an ML model of a dielectric-dependent hybrid + spin-orbit coupling gives AgTa0.5Nb0.5O3/SrHfO3, strained to SrTiO3 (001) (remark: this method failed a lab check) an electron barrier from the first layer into the second of 2.59 eV.
an ML model of a dielectric-dependent hybrid + spin-orbit coupling predicts that K0.5Ag0.5TaO3/LaInO3, strained to AgTaO3 (001) (remark: this method failed a lab check) has an electron barrier from the first layer into the second of 1.43 eV.
an ML model of a dielectric-dependent hybrid + spin-orbit coupling gives NaTaO3/LaGa0.25Sc0.75O3, strained to YGa0.75Lu0.25O3 (001) (remark: this method failed a lab check) an electron barrier from the first layer into the second of 2.38 eV.
an ML model of a dielectric-dependent hybrid + spin-orbit coupling predicts that PbSnO3/Sr0.5Pb0.5SnO3, strained to PrScO3 (001) (remark: this method failed a lab check) has an electron barrier from the first layer into the second of 0.16 eV.
an ML model of a dielectric-dependent hybrid + spin-orbit coupling gives La0.5Bi0.5InO3/Ba0.5Sr0.5TiO3, strained to BaZr0.5Ti0.5O3 (001) (remark: this method failed a lab check) an electron barrier from the first layer into the second of -1.19 eV.
an ML model of a dielectric-dependent hybrid + spin-orbit coupling predicts that Ba0.5Pb0.5Hf0.25Sn0.75O3/LaScO3, strained to BiScO3 (001) (remark: this method failed a lab check) has an electron barrier from the first layer into the second of 1.88 eV.
an ML model of a dielectric-dependent hybrid + spin-orbit coupling gives BiScO3/Ba0.5Ca0.5SnO3, strained to SrHfO3 (001) (remark: this method failed a lab check) an electron barrier from the first layer into the second of -0.99 eV.
an ML model of a dielectric-dependent hybrid + spin-orbit coupling gives NaTa0.5Nb0.5O3/BaHf0.75Ge0.25O3, strained to BaSnO3 (001) (remark: this method failed a lab check) an electron barrier from the first layer into the second of 2.25 eV.